Machine-learning estimates for real and hypothetical materials (not simulated directly)

[ML-r²SCAN] monoclinic AuNa2O4P [P21/m, No. 11] (remark: without LO-TO splitting): highest zone-center phonon frequency = 1130 cm⁻¹